Crystal	Space group	Method	Remark	Highest Γ-point phonon frequency [cm-1]
Fe3Co3Pt10	P3121	ML-r2SCAN	without LO-TO splitting	243
Ta2Hf	C2/m	ML-r2SCAN	without LO-TO splitting	184
Na3CO3Cl	R-3c	ML-r2SCAN	without LO-TO splitting	1493
CoNa5O2S	P4/mmm	ML-r2SCAN	without LO-TO splitting	741
HfBeN2	I-4m2	ML-r²SCANh	without LO-TO splitting	826
SnHfOs2	Fm-3m	ML-r2SCAN	without LO-TO splitting	191
Sc3YRb4S8	R-3m	ML-r²SCAN+rVV10	without LO-TO splitting	339
MoTa2O7	Cm	ML-PBEsol+U	without LO-TO splitting	898
TiZrAu2O5	Cm	ML-r²SCAN+U	without LO-TO splitting	748
Ta8Hf4Ba9Te22O15	Pm	ML-r2SCAN	without LO-TO splitting	846
ZrTiHfO6	P42nm	ML-r2SCAN	without LO-TO splitting	799
CaBaS2	Cm	ML-r²SCAN+rVV10	without LO-TO splitting	265
InAu5	F-43m	ML-r2SCAN	without LO-TO splitting	186
BaNa2SnB6S12	P21/c	ML-r²SCAN+rVV10	without LO-TO splitting	902
TiHgAg7Sb7O24	R3	ML-r²SCANh	without LO-TO splitting	763
MoZr2Ba3O9	C2/m	ML-r²SCAN+U	without LO-TO splitting	802